Surrogate-model predictions for known or invented materials (not calculations):

formula	theory	remark	Schottky barrier Φ_p [eV]
Fm-3m Pd(111) on R-3m Bi2Se3(0001)	ML-r2SCAN+rVV10 with HSE06 band edges	this method failed a lab check	0.84
TiAl3 (001)/SrTiO3 (110) Schottky contact	ML-r2SCAN+rVV10 with HSE06 band edges	this method failed a lab check	3.26
MoP (10-10)/KTaO3 (110) Schottky contact	ML-r2SCAN+rVV10 with HSE06 band edges	this method failed a lab check	3.54
P-6m2 MoP(10-10) on P21/c Pb2O3(10-1)	ML-r2SCAN+rVV10 with HSE06 band edges	this method failed a lab check	1.63